Estimated by a model fitted to DFT

{"compound": "m-HfO2", "system": "O_i-V_Hf complex", "method": "ML-predicted HSE", "remark": "shallow levels aren't counted", "transition level above valence band (+1/0) [eV]": 1.06}
{"compound": "GaAs", "system": "Na_i-V_As complex", "method": "ML-HSE", "binding energy (positive if they attract) (Fermi level at the valence band's top) [eV]": 0.14}
{"compound": "cubic Y2O3", "system": "Cu_i-Hf_Y complex", "method": "ML-HSE", "binding energy (positive if they attract) (Hf_Y(-1) + Cu_i(-1) → Hf_Y–Cu_i(-2)) [eV]": 0.29}
{"compound": "AlN", "system": "In_Al-Hf_Al complex", "method": "ML-estimated HSE", "binding energy (positive if they attract) (Hf_Al(-1) + In_Al(0) → Hf_Al–In_Al(-1)) [eV]": 0.45}
{"compound": "alpha-Al2O3", "system": "Y_Al-S_O complex", "method": "ML-predicted HSE", "remark": "shallow levels aren't counted", "transition level above valence band (+2/+1) [eV]": 1.84}
{"compound": "InP", "system": "Sn_In-Cu_In complex", "method": "ML-estimated HSE", "binding energy (positive if they attract) (Cu_In(0) + Sn_In(+1) → Cu_In–Sn_In(+1)) [eV]": 0.13}
{"compound": "α-quartz SiO2", "system": "V_O-Ca_Si complex", "method": "surrogate HSE", "binding energy (positive if they attract) (between neutral defects) [eV]": 5.56}
{"compound": "4H-SiC", "system": "vacancy-mediated Cu diffusion on the C sublattice, +1 charge state", "method": "ML-estimated HSE", "migration barrier [eV]": 3.93}
{"compound": "cubic In2O3", "system": "H_i-Mo_In complex", "method": "ML-predicted HSE", "remark": "shallow levels aren't counted", "transition level above valence band (+2/+1) [eV]": 2.59}
{"compound": "alpha-quartz GeO2", "system": "Ni_i-V_Ge complex", "method": "ML-estimated HSE", "remark": "shallow levels aren't counted", "transition level above valence band (-3/-4) [eV]": 5.43}
{"compound": "monoclinic Ga2O3", "system": "N_i-Ge_Ga complex", "method": "ML-predicted HSE", "binding energy (positive if they attract) (between neutral defects) [eV]": 1.91}
{"compound": "β-Si3N4", "space_group": "P6_3/m, No. 176", "system": "V_Si-S_N complex", "method": "estimated HSE", "remark": "shallow levels aren't counted", "transition level above valence band (0/-1) [eV]": 1.51}
{"compound": "GaN", "system": "F_i-C_Ga complex", "method": "estimated HSE", "binding energy (positive if they attract) (between neutral defects) [eV]": 4.01}
{"compound": "cubic BAs", "space_group": "F-43m", "system": "La on B's site next to a vacancy of As", "method": "ML-estimated HSE", "binding energy (positive if they attract) (between neutral defects) [eV]": 2.52}
{"compound": "BN", "space_group": "P63/mmc", "system": "K migration by the interstitial mechanism, hexagonal, charge +1", "method": "estimated r²SCAN", "migration barrier [eV]": 0.29}
{"compound": "A-La2O3", "system": "F_O-C_O complex", "method": "ML-HSE", "remark": "shallow levels aren't counted", "transition level below conduction band (+7/+5) [eV]": 2.98}
{"compound": "MgO", "system": "interstitial Cl (Cl_i) diffusion, -1 charge state", "method": "ML-estimated r²SCAN", "migration barrier [eV]": 1.48}
{"compound": "rhombohedral LaAlO3", "space_group": "R-3c, No. 167", "system": "Ti_La-Ca_La complex", "method": "ML-predicted HSE", "binding energy (positive if they attract) (Ca_La(-1) + Ti_La(0) → Ca_La–Ti_La(-1)) [eV]": 0.06}
{"compound": "monoclinic ZrO2", "space_group": "P21/c", "system": "Ba on Zr's site next to Zn on Zr's site", "method": "ML-predicted HSE", "binding energy (positive if they attract) (Fermi level at mid-gap) [eV]": -0.15}
{"compound": "diamond cubic Si", "space_group": "Fd-3m", "system": "Ag on Si's site next to interstitial Li", "method": "surrogate HSE", "binding energy (positive if they attract) (Ag_Si(-1) + Li_i(+1) → Ag_Si–Li_i(0)) [eV]": 0.85}
{"compound": "wurtzite ZnO", "space_group": "P63mc", "system": "As on O's site next to Si on Zn's site", "method": "ML-estimated HSE", "binding energy (positive if they attract) (between neutral defects) [eV]": 2.47}
{"compound": "antiferrodistortive SrTiO3", "system": "Cr_i-Sb_Sr complex", "method": "ML-predicted HSE", "binding energy (positive if they attract) (Sb_Sr(+1) + Cr_i(+1) → Sb_Sr–Cr_i(+2)) [eV]": 0.47}
{"compound": "HfZrO4", "space_group": "Pc", "system": "Sb on Zr's site next to a vacancy of O, an ordered alloy", "method": "ML-estimated HSE", "binding energy (positive if they attract) (Sb_Zr(-1) + v_O(0) → Sb_Zr–v_O(-1)) [eV]": 1.19}
{"compound": "ZnSe", "system": "interstitial Sn (Sn_i) diffusion, +2 charge state", "method": "surrogate r²SCAN", "migration barrier [eV]": 1}
{"compound": "rutile SnO2", "space_group": "P42/mnm", "system": "Hf on Sn's site next to S on O's site", "method": "ML-estimated HSE", "binding energy (positive if they attract) (Fermi level at the conduction band's bottom) [eV]": -0.13}
{"compound": "anatase (TiO2)", "system": "La_Ti-C_O complex", "method": "surrogate HSE", "binding energy (positive if they attract) (C_O(+2) + La_Ti(-1) → C_O–La_Ti(+1)) [eV]": 0.54}